# Estimates from a network trained on simulations for real and hypothetical materials (not calculations)

With ML-DFT-r2SCAN, we obtain for Ba5Sr6 (space group #71) a plasma frequency of 1.2 eV.

Calculations on Mg5HfNi6 (space group #65) with ML-DFT-r2SCAN yield a plasma frequency of 4.6 eV.

Calculations on Zr3Cu2Zn (space group #123) with ML-DFT-r2SCAN yield a plasma frequency of 3.1 eV.

With ML-r2SCAN+rVV10, we obtain for CaLa4Y3Te8 (space group R-3m) a plasma frequency of 4.2 eV.